Estimated by a model fitted to DFT

1. alpha-quartz SiO₂ (space group P3₂21), Be-vacancy pair (Be_Si–v_Si): surrogate HSE06 hybrid DFT binding energy (positive if they attract) (Be_Si(-2) + v_Si(0) → Be_Si–v_Si(-2)) 1.24 eV
2. w-AlN, Cd-Sc pair (Cd_Al–Sc_Al): ML-estimated HSE06 hybrid DFT binding energy (positive if they attract) (Cd_Al(-1) + Sc_Al(0) → Cd_Al–Sc_Al(-1)) 0.03 eV